Neural-network predictions for possibly hypothetical materials:

At the ML-r²SCAN+rVV10 level, Im-3m Na(110) on P-3m1 Sb2Te(0001) (remark: this method failed a lab check) shows an ideal work of separation (W_sep) of 0.82 J m-2.
At the ML-r²SCAN+rVV10 level, the NiSi3P4(102)/ScAlO3(110) interface (remark: this method failed a lab check) shows an ideal work of separation (W_sep) of 1.43 J m-2.
At the ML-r²SCAN+rVV10 level, Im-3m Ta(100) on P63cm YInO3(11-20) (remark: this method failed a lab check) shows an ideal work of separation (W_sep) of 2.81 J m-2.
According to ML-r²SCAN+rVV10, Pm-3m TaIr3(110) on Pm-3m LaZn(110) (remark: this method failed a lab check) has an ideal work of separation (W_sep) of 4.33 J m-2.